1. a-NiZrHf (atomic ratio Ni:Zr:Hf = 69:17:14): ML-r2SCAN (remark: a learned potential made the glass) dens. 9.74 g/cm³
2. non-crystalline Zr–Ta–Hf–O (15.3 at.% Zr, 12.2 at.% Ta, 3.8 at.% Hf and 68.7 at.% O): ML-r²SCAN+rVV10 (remark: a learned potential made the glass) dens. 7.00 g/cm³
3. non-crystalline CaSbSe (atomic ratio Ca:Sb:Se = 26:31:43): ML-r²SCAN+rVV10 (remark: a learned potential made the glass) dens. 4.70 g/cm³
4. non-crystalline Sn–Ga–Sr–O (26.1 at.% Sn, 6.4 at.% Ga, 2.8 at.% Sr and 64.7 at.% O): ML-r²SCAN+rVV10 (remark: a learned potential made the glass) dens. 6.22 g/cm³